Machine-learning estimates, not calculations

Formula & Functional & Remark & Result \\
\hline
LaCuO$_{3}$ (01-12) deposited on LiZn (100) & estimated r2SCAN+rVV10 & - & work of separation per unit area 4.1 J/m^2 \\
Mg (10-10) deposited on NiSi (011) & estimated r2SCAN+rVV10 & - & work of separation per unit area 2.6 J/m^2 \\
Y$_{4}$C$_{5}$ (010) deposited on K$_{2}$Se$_{3}$ (110) & estimated r2SCAN+rVV10 & this method failed a lab check: work of separation & work of separation per unit area 2 J/m^2 \\
I4/mcm Zr2Si(101) on Pnma YF3(010) & estimated r2SCAN+rVV10 & this method failed a lab check: work of separation & work of separation per unit area 0.9 J/m^2 \\
NbGa$_{3}$ (112) deposited on CoGa (110) & estimated r2SCAN+rVV10 & - & work of separation per unit area 2.6 J/m^2 \\
VNi$_{3}$ (112) deposited on PtF$_{4}$ (100) & estimated r2SCAN+rVV10 & this method failed a lab check: work of separation & work of separation per unit area 2.9 J/m^2 \\
Mo$_{3}$Ga (111) deposited on HfTe$_{2}$ (0001) & estimated r2SCAN+rVV10 & - & work of separation per unit area 1.8 J/m^2 \\
Im-3m W(110) on P6/mmm NbAu2(11-20) & estimated r2SCAN+rVV10 & - & work of separation per unit area 5.3 J/m^2 \\
TbTe (100) deposited on LiO (10-10) & estimated r2SCAN+rVV10 & this method failed a lab check: work of separation & work of separation per unit area 1.7 J/m^2 \\
Ni (001) on top of Ti-terminated TiB$_{2}$ (0001) (aluminium diboride structure) & estimated r2SCAN+rVV10 & this method has passed no lab check, and failed one on pairs that react & interface separation energy 5.9 J/m^2 \\
Pnma CaTiO3(001) on R-3c AlF3(10-14) & estimated r2SCAN+rVV10 & - & work of separation per unit area 1.5 J/m^2 \\
ThNi$_{2}$ (0001) deposited on CaI$_{2}$ (0001) & estimated r2SCAN+rVV10 & this method failed a lab check: work of separation & work of separation per unit area 0.4 J/m^2 \\